Estimated by a model fitted to DFT

monoclinic ordered Hf$_{0.5}$Zr$_{0.5}$O$_2$ (Pc, monoclinic), germanium incorporated on the zirconium sublattice complexed with antimony incorporated on the zirconium sublattice, ordered alloy structure | estimated HSE06 | binding energy E$_b$ for Fermi level at the host's own trapped hole's level (positive if bound): 0.07 eV
zinc-blende AlAs (F$\bar{4}$3m, cubic), sodium incorporated on the aluminum sublattice complexed with an interstitial fluorine atom | estimated HSE06 (remark: shallow levels aren't counted) | transition level ε(−3/−2) measured from the VBM: 1.4 eV
diamond-cubic Ge, substitutional bismuth impurity complexed with a substitutional tellurium impurity | ML-estimated HSE06 | binding energy E$_b$ for E$_F$ at midgap (positive if bound): -0.41 eV
rutile TiO$_2$, diffusion of interstitial chromium, 2+ charge state | ML-predicted r2SCAN | migration barrier: 1.43 eV
zircon (ZrSiO$_4$), germanium incorporated on the silicon sublattice complexed with an oxygen monovacancy | ML-predicted HSE06 | binding energy E$_b$ for ($\mathrm{Ge_{Si}}$–$\mathrm{V_{O}}$)$^{0}$ from $\mathrm{Ge_{Si}}^{0}$ + $\mathrm{V_{O}}^{0}$ (positive if bound): 1.4 eV
zinc-blende BAs, diffusion of interstitial hydrogen, 1- charge state | ML-predicted r2SCAN | migration barrier: 1.08 eV
zinc-blende ZnSe, diffusion of interstitial lanthanum, 3+ charge state | ML-r2SCAN | migration barrier: 1.31 eV
diamond cubic Si (Fd$\bar{3}$m, cubic), substitutional silver impurity complexed with a substitutional silver impurity | ML-HSE06 (remark: shallow levels aren't counted) | acceptor ionization energy (−1/0): 0.68 eV
wurtzite AlN (P63mc), Mn on Al's site next to a vacancy of Al | ML-HSE06 (remark: shallow levels aren't counted) | transition level ε(+1/+2) measured from the VBM: 0.55 eV
monoclinic ZrO$_2$ (P2$_1$/c, monoclinic), scandium incorporated on the zirconium sublattice complexed with tungsten incorporated on the zirconium sublattice | estimated HSE06 (remark: shallow levels aren't counted) | transition level ε(+1/+2) measured from the VBM: 0.25 eV
wurtzite GaN (P63mc), vacancy of Ga next to interstitial Li | ML-estimated HSE06 (remark: shallow levels aren't counted) | transition level ε(−2/−1) measured from the VBM: 1.47 eV
m-HfO$_2$, interstitial lithium atom complexed with an interstitial nitrogen atom | ML-HSE06 | binding energy E$_b$ for Fermi level at the host's own trapped hole's level (positive if bound): -0.15 eV